ML estimates for real and hypothetical materials (not first-principles results).

[ML-r2SCAN meta-GGA] WPaRbO6 [Imma, No. 74] (remark: without LO-TO splitting): highest-frequency Γ mode without LO–TO splitting = 928 cm⁻¹
[ML-r2SCAN+rVV10] C7H7CoNO6 [C2/c]: shear modulus = 15.6 GPa
[ML-r2SCAN meta-GGA] ErPt3 on InAlP2(110): interface energy = 0.21 J/m^2
[ML-r2SCAN meta-GGA] a-SiO2/a-HfO2 heterostructure with a ternary oxide interlayer of 75 cation% Sn and 25 cation% Ti (remark: a learned potential made the glass; this method failed a lab check; the HfO2 is largely crystalline): Vth change = -0.071 V
[ML-r2SCAN+rVV10] Y2CBrF [P3m1]: CBM effective mass = 0.56 m0
[ML-r2SCAN+rVV10 with HSE06 band edges] WO3(001) on a RbNdO2(0001) substrate (remark: 4f levels left out): valence band offset (WO3 relative to RbNdO2) = -1.66 eV
[ML-r2SCAN meta-GGA] InTi2HfN [P4/mmm, No. 123]: plasma frequency = 1.61 eV
[ML-r2SCAN with HSE06's shift] ZrSbS glass (atomic ratio Zr:Sb:S = 11:66:23) (remark: a learned potential made the glass; this method failed a lab check): predicted Tauc bandgap Eg = 0.47 eV
[ML-r2SCAN meta-GGA] SrLi4Cl6 [Cmcm, No. 63]: formation energy per atom = -2.29 eV atom⁻¹
[ML-r2SCAN+U] Mn3Ra2Rb2TeO12 [P-3m1, No. 164]: shear modulus = 25.3 GPa
[ML-r2SCAN+rVV10] Hf3Ge2(110)/Tb(10-11) interface (remark: this method failed a lab check): ideal work of separation (W_sep) = 3.16 J/m^2
[ML-r2SCAN+rVV10 with HSE06 band edges] film of fcc Co(100) on Lu2O3(110), coincidence cell 3 (remark: this method failed a lab check): electron barrier height = 2.06 eV
[ML-r2SCAN+D4] CoInMnAs6 [Cm, No. 8]: predicted energy band gap = 0.00 eV
[ML-r2SCAN meta-GGA] Zn4Pt [Im-3m]: plasma frequency = 5.48 eV
[ML-r2SCAN meta-GGA] Rh3Pa3Sb4(100) slab [Imm2, No. 44]: work function Φ = 3.95 eV
[ML-r2SCAN+rVV10 and HSE06] P12IrN9Cl37 [I4_1/amd, No. 141]: electronic contribution to the dielectric constant = 3.22
[ML-r2SCAN+rVV10] Zr24.4Si4.5Pb3.1La2.8O65.2 glass (remark: a learned potential made the glass): Young's modulus = 109 GPa
[ML-r2SCAN+rVV10] BiNaTeS [R3m, No. 160]: K0 = 38.4 GPa
[an ML model of a dielectric-dependent hybrid with spin–orbit coupling] interface of β-(Al0.375Ga0.625)2O3 with β-AlIn0.5Ga0.5O3, coherently strained to (001)-oriented β-Al1.25In0.25Ga0.5O3 (remark: this method failed a lab check): valence band offset (β-Al0.75Ga1.25O3 relative to β-AlIn0.5Ga0.5O3) = -0.17 eV
[ML-r2SCAN+rVV10] Al19.8Hf11.7Ge5.1O63.4 glass (remark: a learned potential made the glass): Young's modulus = 143 GPa
[ML-r2SCAN+rVV10] Si28.6K4.7B2.9O63.8 glass (remark: a learned potential made the glass): energy of formation ΔEf = -2.90 eV atom⁻¹
[ML-r2SCAN meta-GGA] Re4Ta3Sr(101) slab [I4/mmm, No. 139]: work function Φ = 3.24 eV
[ML-r2SCAN+rVV10] Sn2Sr2As3 [C2/m, No. 12]: plasma frequency = 2.11 eV
[ML-r2SCAN meta-GGA] AlY2Si2(001) slab [Immm, No. 71]: surface energy per unit area = 1.31 J/m^2
[ML-r2SCAN meta-GGA] Pt [Fm-3m, No. 225], S in dilute solid solution: solution energy referenced to the solute's elemental chemical potential = 1.76 eV
[ML-r2SCAN+rVV10] La4H12BiF5Br10 [P1]: CBM effective mass = 8.0 m0
[ML-r2SCAN with HSE06 band edges] TiGa3 on AlP(110) (remark: this method failed a lab check): electron barrier height = 0.67 eV
[ML-r2SCAN+rVV10] CO4SF2 [P-42_1m, No. 113]: shear modulus = 6.4 GPa
[ML-RPBE] Fe3PbSi [R-3m], (10-14) surface: Ead of C using RPBE = 2.21 eV
[ML-r2SCAN meta-GGA] ScNiGa2 on Si(111), with segregated Y: interface energy = 0.12 J/m^2
[ML-r2SCAN+rVV10] Co2FeAl(100)/CoCr2O4(110) interface (remark: this method failed a lab check): ideal work of separation (W_sep) = 2.38 J/m^2
[ML-HSE06 hybrid DFT] Zn2CuCa2P3 [P6_3/mmc, No. 194], iron on the zinc site (remark: further charges may be stable): E(0/-) - E_VBM = 0.48 eV